Estimated by a model fitted to DFT

Task: estimate the ML-predicted HSE06 result for S on the O sublattice directly beside C occupying one O site in cubic Y2O3 (remark: shallow levels aren't counted).
Answer: +1/0 level relative to the VBM 3.29 eV

Task: estimate the estimated HSE06 result for substitutional bromine on the oxygen sublattice next to interstitial copper in baddeleyite-type HfO2 (remark: shallow levels aren't counted).
Answer: ε(0/-2) above the valence band maximum 5.35 eV

Q: What does estimated HSE06 give for an interstitial Fe atom next to an extra O atom between lattice sites in silicon (remark: shallow levels aren't counted)?
A: The +1/0 charge-state transition energy above the VBM is 0.75 eV.

Q: What does ML-HSE06 give for Ti on the Al site beside Cd replacing an Al atom in α-Al2O3 (remark: shallow levels aren't counted)?
A: The position of the -1/-2 level above the VBM is 6.75 eV.

Task: estimate the ML-predicted HSE06 result for a vanadium substitutional complexed with an aluminum substitutional in C (space group #227) (remark: shallow levels aren't counted).
Answer: transition level ε(0/+) measured from the VBM 1.21 eV

Task: estimate the ML-estimated HSE06 result for the first-neighbour pair formed by the Be_i defect and substitutional W on the In site in bixbyite In2O3 (remark: shallow levels aren't counted).
Answer: (+5/+4) level measured from the valence band maximum 1.89 eV

Q: What does ML-HSE06 give for an interstitial H atom in the first coordination shell of the Na-on-Si substitution in quartz (SiO2) (space group P3221) (remark: shallow levels aren't counted)?
A: The transition level for 0/-1 relative to the VBM is 2.4 eV.

Q: What does ML-predicted HSE06 give for the 1NN complex of a single Si atom replacing Mo with the Mo vacancy in molybdenite (MoS2) (space group P63/mmc) (remark: shallow levels aren't counted)?
A: The -2/-3 level, VBM-referenced is 1.25 eV.

Task: estimate the ML-predicted HSE06 result for Re on Al's site next to interstitial O in wurtzite AlN (space group P63mc) (remark: shallow levels aren't counted).
Answer: position of the 0/-1 level above the VBM 3.43 eV

Task: estimate the ML-predicted HSE06 result for P substituting for N with a single Mn interstitial as its nearest neighbour in zinc-blende BN (remark: shallow levels aren't counted).
Answer: transition level above valence band (+2/+1) 2.39 eV

Task: estimate the estimated HSE06 result for one Be atom in place of a host Zr atom immediately neighbouring substitutional Zr on the Hf site in HfZrO4 (space group Pc) (an ordered alloy) (remark: shallow levels aren't counted).
Answer: -2/-3 level, VBM-referenced 5.51 eV

Task: estimate the ML-HSE06 result for a Cu_i interstitial paired with interstitial nitrogen in 4H-SiC (remark: shallow levels aren't counted).
Answer: ε(+2/+1) above the valence band maximum 0.35 eV